Rough figures, taken from calculations and perturbed at random.

Estimated E_m (3D, upper bound) for vacancy-assisted diffusion of substitutional C on N sites in β-N4Si3 (P63/m, #176, neutral) (remark: In r2SCAN a form with the empty site further from the guest, or the host further rearranged, lies up to 0.4 eV below the lowest compact form; The program warned of excitonic_instability at the lowest form or on the highest hop, so an electronic state may not be the lowest; At the highest saddle the closed shell isn't the lowest electronic state) (approximate DFT (r2SCAN)): about 5.81 eV.
Modelling diffusion of interstitial Hf in ordered crystalline GaInO4Zn (P2/m, #10, +4 charge state) (remark: In r2SCAN a form with the displaced host atom further from the guest, or the host further rearranged, lies up to 0.9 eV below the lowest compact form) with approximate DFT (r2SCAN), one finds that the two-dimensional migration barrier ΔE_m in the (0 0 1) plane (upper limit) is about 1.89 eV.
The approximate DFT (r2SCAN) prediction for the E_m (3D, upper bound) of diffusion of interstitial Ta in rhombohedral FOY (R-3m, #166, +5 charge state) (remark: In r2SCAN a form with the displaced host atom further from the guest, or the host further rearranged, lies up to 0.3 eV below the lowest compact form; In r2SCAN the search met a form with two or more host atoms on other elements' sites, 3.6 eV under the path's top; The r2SCAN search in 96 sites also met a path whose top is at only about 2.0 eV) is 4.7 eV.
Approximate DFT (r2SCAN) puts the E_m (3D, upper bound) for diffusion of interstitial Li in ordered ferroelectric Hf0.5Zr0.5O2 (Pc, #7, +1 charge state) at about 2.6 eV.
The E_m (3D, upper bound) obtained with approximate DFT (r2SCAN) for vacancy-assisted diffusion of substitutional Cr on Ta sites in WC-type NTa (P-6m2, #187) is about 4.1 eV.
Density functional theory with approximate DFT (r2SCAN) puts the E_m (3D, upper bound) for diffusion of interstitial vanadium in 4H-CSi (P63mc, #186, neutral, unpaired electrons: 1) (remark: The lowest form's or the saddle's largest moves, in the smaller cell and then in HSE06, add up to over 0.8 Å, so HSE06's value is less sure) at 3.36 eV.
For F migration by the interstitial mechanism in HfO2 (Pca21, polar orthorhombic, charge -1), approximate DFT (r2SCAN) gives the two-dimensional migration barrier ΔE_m in the (0 1 0) plane (upper limit) as 1.5 eV.
Result for diffusion of interstitial Pd in polar orthorhombic HfO2 (Pca21, #29, neutral), approximate DFT (r2SCAN) level, E_m (3D, upper bound): 2.53 eV.
The entry for diffusion of interstitial Cu in β-Ga2O3 (C2/m, #12, +1 charge state) records the approximate DFT (r2SCAN) two-dimensional migration barrier ΔE_m in the (2 0 -1) plane (upper limit) as about 1.97 eV.
The approximate DFT (r2SCAN) number for the two-dimensional migration barrier ΔE_m in the (1 0 0) plane (upper limit) of Mn migration by the interstitial mechanism in Si2N2O (Cmc21, orthorhombic, charge 0, unpaired electrons: 3) (remark: In HSE06 the form with 5 unpaired electrons is 0.12 eV lower, and its own barrier is 0.47 eV) is 2.4 eV.
Estimated E_m (3D, upper bound) for diffusion of interstitial Mn in rhombohedral FOY (R-3m, #166, +3 charge state, unpaired electrons: 4) (remark: r2SCAN's barrier changed by +0.32 eV from the smaller supercell to the larger, so it may not be converged in the cell's size; In r2SCAN a form with the displaced host atom further from the guest, or the host further rearranged, lies up to 0.4 eV below the lowest compact form; In r2SCAN the search met a form with two or more host atoms on other elements' sites, 2.9 eV under the path's top; The r2SCAN search in 96 sites also met a path whose top is at only about 2.0 eV; The lowest form's or the saddle's largest moves, in the smaller cell and then in HSE06, add up to over 0.8 Å, so HSE06's value is less sure) (approximate DFT (r2SCAN)): about 3.32 eV.
The short answer is that the approximate DFT (r2SCAN) E_m (3D, upper bound) for vacancy-assisted diffusion of substitutional La on Ga sites in wurtzite GaN (P63mc, #186, -3 charge state) is about 2.81 eV.
Next is diffusion of interstitial H in β-N4Si3 (P63/m, #176, +1 charge state), where approximate DFT (r2SCAN) puts the E_m (3D, upper bound) at 1.83 eV.
The entry for diffusion of interstitial Zn in rutile O2Ti (P42/mnm, #136, +2 charge state) records the approximate DFT (r2SCAN) E_m (3D, upper bound) as 1.28 eV.
